crystal; method; remark; result
melt-quenched amorphous As0.51Te0.22Se0.21Sb0.06; ML-r2SCAN+D3; a learned potential made the glass; estimated gap without tail states 1.2 eV
melt-quenched amorphous silicon yttrium strontium oxynitride (Si0.53Y0.25Sr0.22O1.204N0.301); ML-r2SCAN; a learned potential made the glass; estimated gap with tail states 3.6 eV
melt-quenched amorphous S0.67Si0.22Se0.11; ML-r2SCAN+D3; a learned potential made the glass; estimated gap without tail states 2.6 eV
melt-quenched amorphous As0.45Se0.32Te0.14Ge0.09; ML-r2SCAN+D3; a learned potential made the glass; estimated gap without tail states 1.4 eV
melt-quenched amorphous Se0.46As0.4Te0.14; ML-r2SCAN+D3; a learned potential made the glass; estimated gap without tail states 1.5 eV
melt-quenched amorphous Se0.37Ge0.32Sb0.21Al0.1; ML-HSE06; a learned potential made the glass; estimated gap without tail states 1.6 eV
melt-quenched amorphous silicon aluminum oxynitride (Si0.8Al0.2O0.95N0.633); ML-r2SCAN; a learned potential made the glass; estimated gap with tail states 3.7 eV
melt-quenched amorphous Ga0.39Se0.35Te0.26; ML-r2SCAN+D3; a learned potential made the glass; estimated gap without tail states 1.6 eV
melt-quenched amorphous Ge0.44Te0.41Ga0.15; ML-HSE06; a learned potential made the glass; estimated gap without tail states 1.4 eV
amorphous Sb40Ge5Mg2Se53; ML-r2SCAN+D3; a learned potential made the glass; estimated gap without tail states 1.4 eV
amorphous S oxynitride with 17% N; ML-r2SCAN; a learned potential made the glass; estimated gap with tail states 3.2 eV
melt-quenched amorphous silicon aluminum tantalum oxynitride (Si0.7Al0.18Ta0.12O1.133N0.558); ML-r2SCAN; a learned potential made the glass; estimated gap with tail states 2.7 eV
melt-quenched amorphous Si0.55La0.37Sr0.08O1.73; ML-HSE06; a learned potential made the glass; estimated gap with tail states 5.7 eV
amorphous Ga oxynitride with 17% N; ML-r2SCAN; a learned potential made the glass; estimated gap with tail states 2.6 eV
melt-quenched amorphous Se0.85As0.15; ML-HSE06; a learned potential made the glass; estimated gap without tail states 2.2 eV
amorphous Si92Al8 oxide; ML-r2SCAN; a learned potential made the glass; estimated gap with tail states 5.2 eV